ML estimates for materials that may not exist (not first-principles results).

Calculations on monoclinic K₂Cu₃V₂O₁₀H₂ (space group C2/m) with ML-r²SCAN+U yield a hole density of states mass of 7 m_e. With ML-r²SCAN+rVV10, we obtain for Dy21BeCo2I24Br12 (space group Cc) a hole density of states mass of 3.6 m_e. With ML-DFT-r2SCAN, we obtain for monoclinic Ga₂ZnSe₂S₂ (space group C2) a hole density of states mass of 1.4 m_e. With ML-r²SCAN+rVV10, we obtain for monoclinic C₄H₄CuN₂O₄Tc (space group P2₁/c) a hole density of states mass of 9 m_e. Calculations on orthorhombic CrGeO₄H (space group Pmc2₁) with ML-r²SCAN+U yield a hole density of states mass of 5 m_e. With ML-r²SCAN+rVV10, we obtain for orthorhombic Rb₃Be₂H₆C₅N₁₉ (space group Pnma) a hole density of states mass of 10 m_e. Calculations on tetragonal CuZn₂F₆ (space group I4/mmm) with ML-DFT-r2SCAN yield a hole density of states mass of 9 m_e. With ML-r²SCAN+rVV10, we obtain for triclinic N₅H₅F₅O₂Zn (space group P1̄) a hole density of states mass of 8 m_e. With ML-r²SCAN+rVV10, we obtain for trigonal GeAtF (space group P3m1) a hole density of states mass of 1.7 m_e. With ML-r²SCAN+rVV10, we obtain for monoclinic Mg₃NI₂Br (space group Pm) a hole density of states mass of 3.4 m_e. Calculations on orthorhombic Ti₂InAsRuO₉ (space group Ima2) with ML-DFT-r2SCAN yield a hole density of states mass of 8 m_e. With ML-DFT-r2SCAN, we obtain for monoclinic TaPrBa₂O₆ (space group C2/m) a hole density of states mass of 7 m_e. Calculations on monoclinic La₂ICl₅ (space group Pm) with ML-r²SCAN+rVV10 yield a hole density of states mass of 2.7 m_e. Calculations on monoclinic CaB₂S₄ (space group P2₁/c) with ML-DFT-r2SCAN yield a hole density of states mass of 2.7 m_e. With ML-r²SCAN+rVV10, we obtain for Sc(IO3)3 (space group R-3) a hole density of states mass of 11 m_e. Calculations on orthorhombic PbLa₂Se₃ (space group Immm) with ML-r²SCAN+rVV10 yield a hole density of states mass of 1.2 m_e. Calculations on Ni6Ag2Pd2Pt9O28 (space group P2/c) with ML-DFT-r2SCAN yield a hole density of states mass of 3.5 m_e. Calculations on Cs2ThAg2Te4 (space group C2/m) with ML-r²SCAN+rVV10 yield a hole density of states mass of 1.3 m_e. With ML-DFT-r2SCAN, we obtain for orthorhombic SnCrCuO₄ (space group Imma) a hole density of states mass of 8 m_e. With ML-r²SCAN+rVV10, we obtain for orthorhombic Na₂KTeCl (space group Cmcm) a hole density of states mass of 2.5 m_e. With ML-r²SCAN+rVV10, we obtain for monoclinic P₄H₄SiN₁₀ (space group P2₁) a hole density of states mass of 5 m_e. Calculations on trigonal Th₂N₂Se (space group P3̄m1) with ML-DFT-r2SCAN yield a hole density of states mass of 1.5 m_e. With ML-r²SCAN+rVV10, we obtain for monoclinic potassium tetrabromogallate (space group P2₁/c) a hole density of states mass of 6 m_e. Calculations on tetragonal Be₃Sb₂P₄ (space group I4̄m2) with ML-r²SCAN+rVV10 yield a hole density of states mass of 0.9 m_e. With ML-r²SCAN+rVV10, we obtain for triclinic C₇H₁₁BrCuN₂O (space group P1̄) a hole density of states mass of 13 m_e. With ML-r²SCAN+rVV10, we obtain for monoclinic Bi₃AlB₂O₉ (space group Pc) a hole density of states mass of 4 m_e. With ML-r²SCAN+rVV10, we obtain for hexagonal ZnNaP (space group P6₃/mmc) a hole density of states mass of 1.3 m_e. With ML-r²SCAN+rVV10, we obtain for monoclinic Ba₆Sb₂PN (space group P2₁/c) a hole density of states mass of 1.7 m_e. With ML-r²SCAN+U, we obtain for orthorhombic Ag₂MgAuBa₂F₁₄ (space group Pmn2₁) a hole density of states mass of 13 m_e. Calculations on NpHBr (space group R-3m) with ML-r²SCAN+rVV10 yield a hole density of states mass of 7 m_e. Calculations on orthorhombic TiCa₂S₄ (space group Cmmm) with ML-DFT-r2SCAN yield a hole density of states mass of 0.8 m_e. Calculations on cubic PaCsO₃ (space group Fd3̄m) with ML-DFT-r2SCAN yield a hole density of states mass of 5 m_e.